Ti3Ta2Ge3 (P6_3/mcm)
functional: ML-r2SCAN
shear modulus: 78 GPa

amorphous Ga14Si43Te12Se31
functional: ML-r2SCAN
remark: a learned potential made the glass
static dielectric constant: 12

Y4BiTe3 (P6/mmm)
functional: ML-r2SCAN
plasma frequency: 3.6 eV

K4BaSrAl8Si4Ge4(001) slab (C2)
functional: ML-r2SCAN
surface energy: 0.3 J/m²

Cs3Fe5GeO11(11-20) slab (P6_3cm)
functional: ML-r2SCAN
ionization potential: 4.2 eV

Al7Cu5Ag2Ge5Pt (P1)
functional: ML-r2SCAN
plasma frequency: 4.2 eV

amorphous Si60Sc24Y16 oxide
functional: ML-r2SCAN
remark: a learned potential made the glass
formation energy: -3.2 eV/atom

ZrSnO4 (Cmmm), Ti on Sn's site
functional: an ML model of the study of a defect (r2SCAN, against HSE06's band edges)
remark: further charges may be stable
defect's formation energy in mid-gap, under the growth that favours it: 0.3 eV

amorphous Al39Si61
functional: ML-r2SCAN+rVV10
remark: a learned potential made the glass
density: 3.4 g/cm³

Cr2CdPt (Fm-3m), Cd and Pt on each other's sites, charge: 0
functional: ML-r2SCAN
energy to exchange two nearby atoms: 0.6 eV

amorphous (SiO2)0.81(B2O3)0.19
functional: ML-r2SCAN
remark: a learned potential made the glass
static dielectric constant: 3.6

C13H11CdNO7 (P-1)
functional: ML-r2SCAN+rVV10
hole mass: 12 m_e